Estimates from a network trained on simulations:

With ML-r2SCAN and r2SCAN+rVV10, we obtain for GeTe (Cm) an ε(0) of 47.2. With ML-r2SCAN+rVV10, we obtain for bilayer ScI3 (remark: this method failed a lab check) a work of adhesion (Wad) of 0.188 J m⁻². With ML-r2SCAN+rVV10, we obtain for the (10-17) surface of In2CdS4 (R-3m) (from the bulk band edges) an ionization potential of 5.97 eV. With ML-r2SCAN+D4, we obtain for AlGe₂LiP₄ (No. 7) (temperature: 300) a κL (avg., isotopically pure, 300 K, r2SCAN-BTE) of 27.9 W/mK. Calculations on Ca in Co at 900 K with ML-r²SCAN yield a free energy of solute segregation to grain boundaries of -1.46 eV. With ML-r2SCAN with HSE06 band edges, we obtain for a Hf₂Si contact to H-terminated diamond(001) (remark: this method failed a lab check) an n-SBH of 4.75 eV. With ML-r2SCAN+rVV10, we obtain for a neutral Se vacancy in AsS₈Sc₁₂Se (No. 12) (under selenium-rich conditions) a formation energy E_f of 4.09 eV. Calculations on Li₅NpS₅ (No. 12) with ML-r²SCAN yield a conduction-band effective mass of 6.6 m₀. Calculations on C at the Sb position in As₃B₄Sb (No. 215) with ML-r2SCAN+rVV10 with HSE06 band edges (remark: further charges may be stable) yield a (−/0) acceptor level above the valence band of 0.05 eV. Calculations on H₅Na₃Pd (No. 127) with ML-r2SCAN+rVV10 yield a bulk elastic modulus of 29.9 GPa. Calculations on GaVO4 (I-4) with ML-r²SCAN yield a bulk elastic modulus of 9.8 GPa. With ML-r2SCAN with HSE06 band edges, we obtain for a MoAl₅ contact to Si(110) (remark: this method failed a lab check) an n-SBH of 0.50 eV. Calculations on IrO₈ (No. 1) with ML-r2SCAN+rVV10 yield a hole mass of 7.0 m₀. With an ML model of a learned potential, we obtain for amorphous Ge83Sc17 oxide a density of 3.37 g cm⁻³. With ML-r2SCAN on a learned potential's paths, we obtain for vacancy-mediated Cl self-diffusion in ClLu₃O₈Si₂ (No. 15) (ion charge: -1, path: the easiest) an activation energy for migration of 1.32 eV. With ML-r²SCAN, we obtain for a-SiO₂ covered by BiNi (remark: a learned potential made the glass) an unrelaxed Wad of 0.04 J m⁻². Calculations on ordered SnTe₀.₅S₀.₅ (No. 11) with an ML model of an optimally tuned hybrid with spin-orbit coupling yield a predicted bandgap of 0.70 eV. Calculations on YSi₂(101̄0) (P6/mmm) on top of SrHfO₃(010) (Pnma) with ML-r2SCAN+rVV10 with HSE06 band edges (remark: this method failed a lab check) yield an n-SBH of 2.10 eV. Calculations on the (111) surface of Cs5InS4 (Pbca) with ML-r2SCAN+rVV10 yield an ionization potential of 2.88 eV. With ML-r2SCAN+rVV10, we obtain for CaCsInS₃ (No. 63) a κL (avg., isotopically pure, 300 K, r2SCAN-BTE) of 1.70 W/mK. With ML-r2SCAN with HSE06's shift, we obtain for melt-quenched amorphous Bi–Si–Sb–S (28 at.% Bi, 32 at.% Si, 9 at.% Sb and 31 at.% S) (remark: a learned potential made the glass; this method failed a lab check) a predicted Eg (Tauc) of 0.82 eV. Calculations on B₄GeMg₂O₁₂Si (No. 2) with ML-HSE yield a predicted bandgap of 6.94 eV. With ML-r2SCAN+rVV10, we obtain for MnPtS₄ (No. 74) an average linear thermal expansivity at T = 300 K of 8.0 ppm/°C. Calculations on the (0001) surface of Bi₂HgS₂Se₂ (No. 166) with ML-r²SCAN yield a surface energy σ of 0.06 J m⁻².